# Properties predicted by machine learning for known or invented materials (not simulated directly)

RhNiCa$_{2}$Ge$_{2}$ [Ibam] | ML-r2SCAN+rVV10 | localised surface plasmon Q factor (−ε$_{1}$/ε$_{2}$) for 633 nm light: 0.16